Neural-network predictions for known or invented materials:

At the ML-r2SCAN level, amorphous Si90Na10 oxynitride with 17% N (remark: a learned potential made the glass) shows a low-frequency dielectric constant of 5.05.